Approximate values: calculated results with some random noise added.

The approximate r2SCAN+rVV10 with HSE06 band edges data give the conduction band discontinuity ΔE<sub>c</sub> (positive if higher in HfSe<sub>3</sub>) for the HfSe<sub>3</sub>/GaSe vdW heterojunction as about -1.66 eV.
Approximate HSE06 predicts the energy at the substitutional site in the third Ge atomic layer relative to the main interface site for substitutional Bi on the Ge site at the GaAs/Ge(001) interface (areal density 1.55 × 10¹⁴ cm⁻²) to be about 0.1 eV.
What does approximate PBE0 give for the binding energy (> 0 is attractive) for (W<sub>In</sub>–Zr<sub>In</sub>)[+4] from W<sub>In</sub>[+3] + Zr<sub>In</sub>[+1] of the tungsten-zirconium pair (W<sub>In</sub>–Zr<sub>In</sub>) in bixbyite In<sub>2</sub>O<sub>3</sub>? about -0.84 eV.
We consider interstitial fluorine diffusion in θ-Al<sub>2</sub>O<sub>3</sub> (C2/m, q = -1), for which the approximate r²SCAN upper-bound migration energy E<sub>m</sub> parallel to the (0 0 1) plane is 1.6 eV.
In this work, the metastable (+1/+2) defect level below the bottom of the conduction band for F on O's site next to Sb on Ge's site in rutile GeO2 (P42/mnm) at the approximate HSE06 level is -0.06 eV.
Approximate HSE06 max. E<sub>TS</sub> over solute jumps for N migration by the vacancy mechanism in Al2O3 (R-3c, corundum, on O's site, paired with a vacancy of O, charge -1) (remark: At the highest saddle the closed shell isn't the lowest electronic state): 5.0 eV.
